Estimates for ideal, clean interfaces

cubic ThN (111) grown on trigonal CaO<sub>2</sub>H<sub>2</sub> (0001)
functional: ML-estimated r²SCAN+rVV10
remark: this method failed a lab check: work of separation
ideal work of separation: 0.7 J m⁻²